Estimates from a network trained on simulations for possibly hypothetical materials (not first-principles results)

[ML-r2SCAN] Ti5PdIn4 (P4/mmm): optical reflectivity R at 450 nm = 45 %
[ML-r2SCAN+rVV10] Ra3As2S8 (R-3m): electron mass parallel to the c-axis = 0.9 m0
[ML-r2SCAN] AlCuFeV (F-43m): largest sphere-integrated spin magnetic moment = 1.9 μB
[ML-r2SCAN] SrCuTeH (P4/nmm), (100) surface, from the bulk band edges: conduction band minimum below the vacuum level = 2.2 eV
[ML-r2SCAN+rVV10 and r2SCAN] GaBeSbS (R3m): piezoelectric stress coefficient e33 maximized over crystal orientation = 0.3 C m⁻²
[ML-r2SCAN] NbCoRhSi (I-4m2): d ln M/d ln V = 2.1
[ML-r2SCAN] Ag3AuY4 (P4/mmm): ρλ product along the best axis = 13 ×10⁻¹⁶ Ω m²
[ML-r2SCAN shifted to the HSE06 gap] CrTlSb2Se7 (C2): Abbe no. = 6.0
[ML-r2SCAN] ZrNbIr6 (P4/mmm): Pugh's ratio B/G = 1.6
[ML-r2SCAN] Nb9Ta3Zr4B24 (Fd-3m): root-mean-square Fermi velocity = 5.7 ×10⁵ m/s
[ML-r2SCAN] FeNb3Zr2 (P63/mmc): C13 = 107 GPa
[ML-r2SCAN] SrC3 (Pm): worst-axis resistivity scaling figure of merit ρ0 × λ = 166 ×10⁻¹⁶ Ω m²
[ML-r2SCAN+rVV10] MgSiSb2 (P31), at 300 K: 90% thermal conductivity accumulation frequency = 70 1/cm
[ML-r2SCAN shifted to the HSE06 gap] PuCsKF6 (P-31c): Abbe no. = 77
[ML-r2SCAN] AlCd5Mg4 (P4/mmm): real part of the dielectric constant at a wavelength of 633 nm = -32
[ML-r2SCAN] Ba10As6O24S (P-3): ab-plane hole mass = 19 m0